CuZn(110) deposited on AlF3(01−12) (rhombohedral trifluoride type) by ML-r2SCAN+rVV10 with HSE06 band edges -> Schottky barrier height for electrons 1.95 eV
CoAl(110) deposited on GeO2(110) (rutile structure) by ML-r2SCAN+rVV10 with HSE06 band edges -> Schottky barrier height for electrons 0.74 eV